Similarly, the ML-estimated bulk modulus B of Ce0.06Mn0.94Pd3 (No. 221) is 146 GPa.
The reference value for the ML-estimated volume modulus of Ca(LiO)2 is 80 gigapascals.